Estimated by a model fitted to DFT

According to ML-HSE06, B at a C site paired with a Li atom occupying a C site in cubic diamond (C) has an energy released by the reaction B_C(-1) + Li_C(0) → B_C–Li_C(-1) of 0.96 eV.
At the ML-predicted HSE06 level, the C-on-O substitution immediately neighbouring the O interstitial in β-Ga2O3 (C2/m) shows a binding energy (positive if they attract) (C_O(0) + O_i(0) → C_O–O_i(0)) of 2.03 eV.
According to ML-estimated HSE06, the As_O-La_In pair in bixbyite In2O3 has a complex binding energy for total charge +5 of 0.4 eV.
According to estimated HSE06, the 1NN complex of substitutional Si on the Ti site with an interstitial H atom in anatase TiO2 has a binding energy when E_F lies at mid-gap of 0.24 eV.